Predictions of a model fitted to DFT for known or invented materials (not first-principles results)

We ran ML-HSE06 hybrid DFT on Cu2Ni7 (P-31m, #162) and found that its predicted E_gap is 0.00 eV. When Ti4GaSnN2 (P-6m2, #187) is calculated with ML-HSE06 hybrid DFT, the predicted E_gap is 0.00 eV. We ran ML-HSE06 hybrid DFT on KCd4Te4I (P2_13, #198) and found that its predicted E_gap is 1.98 eV. When BaFe2WCl4O4 (Pca2_1, #29) is calculated with ML-HSE06 hybrid DFT, the predicted E_gap is 2.98 eV. We ran ML-HSE06 hybrid DFT on SrO2 (P-6m2, #187) and found that its predicted E_gap is 3.93 eV. When VSiO5 (C2/c) is calculated with ML-HSE06 hybrid DFT, the predicted E_gap is 2.86 eV. We ran ML-HSE06 hybrid DFT on Ba2Pd4Pb3Ge (P-3m1, #164) and found that its predicted E_gap is 0.00 eV. We ran ML-HSE06 hybrid DFT on Sr3CuMn4O12 (Pmm2, #25) and found that its predicted E_gap is 2.11 eV. We ran ML-HSE06 hybrid DFT on Ni8Ir4C6Se15N3 (P-1, #2) and found that its predicted E_gap is 0.31 eV. We ran an ML model of an optimally tuned hybrid with spin-orbit coupling on Y3Sc9In3GaN16 (Cmc21) and found that its predicted E_gap is 1.81 eV. We ran ML-HSE06 hybrid DFT on K3Ca2MgF9 (P-3m1, #164) and found that its predicted E_gap is 8.90 eV. We ran ML-HSE06 hybrid DFT on Li2FeTiO4 (Cc, #9) and found that its predicted E_gap is 2.05 eV. We ran ML-HSE06 hybrid DFT on Ni5Co5O13F (Cc, #9) and found that its predicted E_gap is 1.70 eV. We ran ML-HSE06 hybrid DFT on BiInS4 (P2/m, #10) and found that its predicted E_gap is 0.58 eV. We ran ML-HSE06 hybrid DFT on Np10Nb5Tl2Te10 (I4/m, #87) and found that its predicted E_gap is 0.00 eV. We ran ML-HSE06 hybrid DFT on LaAcNb2O8 (I-4, #82) and found that its predicted E_gap is 5.78 eV. We ran ML-HSE06 hybrid DFT on KFe(CO)3(CN)3 (R-3, #148) and found that its predicted E_gap is 5.87 eV. When BiYO3 (Pnma, #62) is calculated with ML-DD-RSH-CAM with spin-orbit coupling, the predicted E_gap is 4.33 eV. When CaRhSbO6 (P-31c) is calculated with ML-HSE06 hybrid DFT, the predicted E_gap is 1.19 eV. When W7H14Cl2N6OS2 (P-1, #2) is calculated with ML-HSE06 hybrid DFT, the predicted E_gap is 2.16 eV. When Ag2TeF6 (P4_2/mnm, #136) is calculated with ML-HSE06 hybrid DFT, the predicted E_gap is 3.96 eV. When CdCo(SeO3)2 (C2/c, #15) is calculated with ML-HSE06 hybrid DFT, the predicted E_gap is 4.15 eV. We ran ML-HSE06 hybrid DFT on VCrRhAl (F-43m, #216) and found that its predicted E_gap is 0.00 eV. We ran ML-HSE06 hybrid DFT on RaSc4Se7 (Pmn2_1, #31) and found that its predicted E_gap is 1.81 eV.